Values estimated by a neural network for possibly hypothetical materials:

When C_O in calcium dihydrogen pyrophosphate (C2/c) (at the chemical potential limit most favorable to the defect) is calculated with ML-r2SCAN with HSE06 band edges (remark: further charges may be stable), the energy of defect formation with the Fermi level at the gap centre is 5.1 eV. We ran ML-r2SCAN+U on ordered Mo₀.₅W₁.₅P₂O₁₁ (P2₁/c) and found that its predicted band gap is 2.5 eV. When rock salt-structured SrO(110) covered by Cu₃Au(111) is calculated with ML-r2SCAN+rVV10 with HSE06 band edges, the Schottky barrier height for electrons is 2.0 eV. When Sc₅Al₂Sb (I4/mcm) is calculated with ML-r²SCAN, the B_0 is 73 GPa. We ran ML-r²SCAN on NiPd₆Ga (Cmmm) and found that its shear elastic modulus is 50 GPa. We ran ML-r²SCAN on the (110) surface of CaGd2Ge4O12 (P4/nbm) and found that its ionisation energy is 6.1 eV. We ran ML-r2SCAN+rVV10 on Mg₉Si₆Ge₂As₁₆ (Cc) and found that its lattice contribution to the thermal conductivity at 300 K (directional average, single isotope per element, r2SCAN + BTE) is 6 W/(m·K). We ran ML-RPBE on the (11-24) surface of NaGaSi (P63/mmc) and found that its RPBE adsorption energy of N is 0.1 eV. When Y₃ScAg₂I₄ (P222₁) is calculated with ML-optB86b-vdW, the predicted band gap is 0.0 eV. We ran ML-r²SCAN on Lu₆Ta₄C₅Br₃N₂ (R3̄) and found that its enthalpy of formation is -1.1 eV per atom. We ran ML-r²SCAN on Ba2Au6Si3 (P-62m) and found that its ħω_p is 3.6 eV. We ran ML-r²SCAN on amorphous Y65S35 oxide (remark: a learned potential made the glass) and found that its formation energy E_f is -3.2 eV per atom. We ran ML-r2SCAN with HSE06 band edges on Ba on Dy's site in Ba2DyNbO6 (P21/c) (remark: further charges may be stable; 4f levels left out) and found that its charge-state transition level (−/0) referenced to the VBM is 1.1 eV. When V₇Mg₆ (R3̄m) is calculated with ML-r²SCAN, the ħω_p is 2.2 eV. We ran ML-r2SCAN+rVV10 on C₁₀H₁₁MgIN₃ (P1̄) and found that its electron effective mass is 6 m_e. When B₀.₁₈Te₀.₈₂ glass is calculated with ML-r2SCAN+rVV10 (remark: a learned potential made the glass), the Young's modulus E is 20 GPa.